These calculated values have been blurred a little, so none is exact.

Approximate PBE0 ε(0/-) − Ev for a vacancy of Zn next to a vacancy of Zn in wurtzite ZnO (P63mc) (remark: the host may rearrange around v_Zn–v_Zn(0); the host may rearrange around v_Zn–v_Zn(-1)): 1.2 eV.
Here the ε(0/2-) − Ev for Mg at the Zr position complexed with C at the O position in monoclinic ZrO₂ (P2₁/c) is given by approximate PBE0 as about 3.7 eV.
In the approximate DFT-r2SCAN description of C on O's site next to S on O's site in alpha-quartz SiO2 (P3221), the ε(+/0) − Ev is about 2.43 eV.
With the approximate DFT-HSE06 functional, the ε(-/2-) − Ev for an interstitial H atom complexed with the O vacancy in cubic Y₂O₃ works out to 5.32 eV.
For reference, the approximate DFT-HSE06 ε(0/-) − Ev for Ge at the Si position complexed with B at the Si position in β-Si₃N₄ (P6₃/m) is 0.73 eV.
The ε(2+/+) − Ev for the N vacancy complexed with C at the N position in cubic BN (remark: C_N–v_N can rearrange into a lower defect), according to approximate PBE0, is 1.42 eV.
In this work, the ε(7+/5+) − Ev for Si at the Zr position complexed with N at the O position in monoclinic ZrO₂ (P2₁/c) (remark: the host may rearrange around N_O–Si_Zr(+7); N_O–Si_Zr(+7) may not be converged; N_O–Si_Zr(+5) can rearrange into a lower defect; N_O–Si_Zr(+5) may not be converged) at the approximate DFT-HSE06 level is about 0.69 eV.
With the approximate DFT-HSE06 functional, the ε(4+/2+) − Ev for N at the O position complexed with Hf at the Al position in alpha-Al₂O₃ (remark: Hf_Al–N_O(+4) may not be converged) works out to 0.3 eV.
